ML estimates for materials that may not exist (not simulated directly):

* largely disordered Ta₃Zr/a-Al₂O₃ stack: ML-r2SCAN (remark: a learned potential made the glass; this method failed a lab check) effective workfunction Φ_eff 3.75 eV
* LuTa/a-HfO₂ stack, with 7 interfacial O atoms per nm²: ML-r2SCAN (remark: a learned potential made the glass; this method failed a lab check) effective workfunction Φ_eff 3.33 eV
* BaIn on amorphous HfO2: ML-r2SCAN (remark: a learned potential made the glass; this method failed a lab check) effective workfunction Φ_eff 3.26 eV
* crystalline HfMoC₂/a-Al₂O₃ stack: ML-r2SCAN (remark: a learned potential made the glass; this method failed a lab check) effective workfunction Φ_eff 3.92 eV
* largely disordered CaPd/a-ZrO₂ stack, with 2 interfacial O atoms per nm²: ML-r2SCAN (remark: a learned potential made the glass; this method failed a lab check) effective workfunction Φ_eff 3.52 eV
* crystalline Si₃ScN₄/a-Al₂O₃ stack: ML-r2SCAN (remark: a learned potential made the glass; this method failed a lab check) effective workfunction Φ_eff 3.75 eV
* crystalline Sb3Zr on amorphous ZrO2: ML-r2SCAN (remark: a learned potential made the glass; this method failed a lab check) effective workfunction Φ_eff 4.16 eV
* Ru3Cu on amorphous ZrO2: ML-r2SCAN (remark: a learned potential made the glass; this method failed a lab check) effective workfunction Φ_eff 4.38 eV
* Nb₃Mg/a-HfO₂ stack, with 7 interfacial O atoms per nm²: ML-r2SCAN (remark: a learned potential made the glass; this method failed a lab check) effective workfunction Φ_eff 3.59 eV
* Bi₃Ba/a-ZrO₂ stack: ML-r2SCAN (remark: a learned potential made the glass; this method failed a lab check) effective workfunction Φ_eff 3.70 eV
* crystalline Cr₃Nb/a-HfO₂ stack: ML-r2SCAN (remark: a learned potential made the glass; this method failed a lab check) effective workfunction Φ_eff 3.86 eV
* Hf₃Zr/a-ZrO₂ stack, with 7 interfacial O atoms per nm²: ML-r2SCAN (remark: a learned potential made the glass; this method failed a lab check) effective workfunction Φ_eff 3.55 eV
* Ta₃Ir/a-ZrO₂ stack: ML-r2SCAN (remark: a learned potential made the glass; this method failed a lab check) effective workfunction Φ_eff 3.95 eV
* LuTi/a-HfSiO₄ stack, with 7 interfacial O atoms per nm²: ML-r2SCAN (remark: a learned potential made the glass; this method failed a lab check) effective workfunction Φ_eff 3.63 eV
* RuY/a-Al₂O₃ stack: ML-r2SCAN (remark: a learned potential made the glass; this method failed a lab check) effective workfunction Φ_eff 3.37 eV
* crystalline Zr₃AgN₄/a-HfSiO₄ stack, with 4.5 interfacial O atoms per nm²: ML-r2SCAN (remark: a learned potential made the glass; this method failed a lab check) effective workfunction Φ_eff 4.65 eV
* Ni₃Co/a-ZrO₂ stack: ML-r2SCAN (remark: a learned potential made the glass; this method failed a lab check) effective workfunction Φ_eff 4.38 eV
* crystalline TiVN₂/a-Al₂O₃ stack, with 2 interfacial O atoms per nm²: ML-r2SCAN (remark: a learned potential made the glass; this method failed a lab check) effective workfunction Φ_eff 4.75 eV
* crystalline RuSbN2 on amorphous ZrO2 with 7 O/nm² between them: ML-r2SCAN (remark: a learned potential made the glass; this method failed a lab check) effective workfunction Φ_eff 5.23 eV
* Ca on amorphous Al2O3: ML-r2SCAN (remark: a learned potential made the glass; this method failed a lab check) effective workfunction Φ_eff 3.26 eV
* crystalline Nb₃Lu/a-HfO₂ stack: ML-r2SCAN (remark: a learned potential made the glass; this method failed a lab check) effective workfunction Φ_eff 3.54 eV
* Pt3Ru on amorphous HfO2: ML-r2SCAN (remark: a learned potential made the glass; this method failed a lab check) effective workfunction Φ_eff 4.97 eV
* largely disordered AuPt/a-Al₂O₃ stack: ML-r2SCAN (remark: a learned potential made the glass; this method failed a lab check) effective workfunction Φ_eff 5.44 eV
* AlZn/a-HfO₂ stack: ML-r2SCAN (remark: a learned potential made the glass; this method failed a lab check) effective workfunction Φ_eff 3.49 eV